Estimated by a model fitted to DFT

We ran estimated HSE06 hybrid DFT on a defect pair of a Mg-for-Hf substitution and Be in an interstitial position (Mg_Hf–Beᵢ) in monoclinic HfO₂ (remark: shallow levels aren't counted) and found that its (0/2−) CTL above the VBM is 5.02 eV.
When C on Al's site next to interstitial Cr in alpha-Al2O3 (R-3c) is calculated with ML-estimated HSE06 hybrid DFT (remark: shallow levels aren't counted), the (1−/2−) CTL above the VBM is 5.81 eV.
We ran ML-HSE06 hybrid DFT on a defect pair of Fe in an interstitial position and a native O interstitial (Feᵢ–Oᵢ) in wurtzite ZnO (P6₃mc, hexagonal) (remark: shallow levels aren't counted) and found that its (2+/1+) CTL above the VBM is 1.46 eV.
When a defect pair of a K-for-Hf substitution and Co in an interstitial position (K_Hf–Coᵢ) in ordered Hf₀.₅Zr₀.₅O₂ (Pc, monoclinic) (compositionally ordered alloy) is calculated with ML-predicted HSE06 hybrid DFT (remark: shallow levels aren't counted), the (3+/2+) CTL above the VBM is 0.71 eV.
We ran ML-predicted HSE06 hybrid DFT on a defect pair of N in an interstitial position and a native O interstitial (Nᵢ–Oᵢ) in monoclinic ZrO₂ (remark: shallow levels aren't counted) and found that its (0/1−) CTL above the VBM is 2.45 eV.
We ran ML-predicted HSE06 hybrid DFT on a defect pair of substitutional As and Cu in an interstitial position (As_Si–Cuᵢ) in c-Si (remark: shallow levels aren't counted) and found that its (1+/0) CTL above the VBM is 0.76 eV.
When a defect pair of a Cl-for-O substitution and a Mo-for-Ga substitution (Cl_O–Mo_Ga) in beta-Ga₂O₃ (C2/m, monoclinic) is calculated with surrogate HSE06 hybrid DFT (remark: shallow levels aren't counted), the (3+/2+) CTL above the VBM is 1.59 eV.
When a defect pair of a Be-for-Mo substitution and a Ti-for-Mo substitution (Be_Mo–Ti_Mo) in 2H-MoS₂ is calculated with ML-estimated HSE06 hybrid DFT (remark: shallow levels aren't counted), the (0/1−) CTL above the VBM is 0.03 eV.
We ran ML-estimated HSE06 hybrid DFT on a defect pair of H in an interstitial position and vanadium in an interstitial position in B1 MgO (remark: shallow levels aren't counted) and found that its (0/1−) CTL above the VBM is 6.31 eV.
We ran estimated HSE06 hybrid DFT on a defect pair of the Si vacancy and Na in an interstitial position (V_Si–Naᵢ) in low quartz (SiO₂) (remark: shallow levels aren't counted) and found that its (1+/0) CTL above the VBM is 2.14 eV.
When a defect pair of a B-for-Si substitution and a C-for-Si substitution (B_Si–C_Si) in β-Si₃N₄ is calculated with surrogate HSE06 hybrid DFT (remark: shallow levels aren't counted), the (0/1−) CTL above the VBM is 1.65 eV.
We ran ML-HSE06 hybrid DFT on a defect pair of a C-for-O substitution and a Ti-for-La substitution (C_O–Ti_La) in hexagonal La₂O₃ (P-3m1, trigonal) (remark: shallow levels aren't counted) and found that its (5+/3+) CTL above the VBM is 2.7 eV.